Surrogate-model predictions

estimated HSE gives the complex formed by carbon replacing oxygen and yttrium replacing titanium in rutile TiO2 (space group P4_2/mnm, tetragonal) (remark: shallow levels aren't counted) a transition level above valence band (+3/0) of 2.67 eV.
ML-HSE gives the complex formed by gallium replacing zirconium and a vacant zirconium site in monoclinic ZrO2 (remark: shallow levels aren't counted) a transition level above valence band (-1/-3) of 2.08 eV.
surrogate HSE gives Ni on Al's site next to interstitial Mn in α-Al2O3 (space group R-3c) (remark: shallow levels aren't counted) a transition level above valence band (+2/+1) of 2.09 eV.
estimated HSE predicts that the complex formed by indium replacing hafnium and sodium replacing hafnium in m-HfO2 (remark: shallow levels aren't counted) has a transition level above valence band (+1/0) of 0.49 eV.
ML-HSE gives the complex formed by rhenium replacing zirconium and a vacant oxygen site in ZrHfO4 (space group Pc, monoclinic) (an ordered alloy) (remark: shallow levels aren't counted) a transition level above valence band (+2/+1) of 3.53 eV.
ML-HSE predicts that Ga on O's site next to P on Ge's site in alpha-quartz GeO2 (space group P3121) (remark: shallow levels aren't counted) has a transition level above valence band (+2/+1) of 2.47 eV.
ML-predicted HSE gives the complex formed by phosphorus replacing nitrogen and scandium replacing aluminum in wurtzite AlN (remark: shallow levels aren't counted) a transition level above valence band (+2/+1) of 0.7 eV.
ML-HSE gives the complex formed by molybdenum replacing gallium and zinc replacing gallium in beta-Ga2O3 (space group C2/m, monoclinic) (remark: shallow levels aren't counted) a transition level above valence band (0/-1) of 3.6 eV.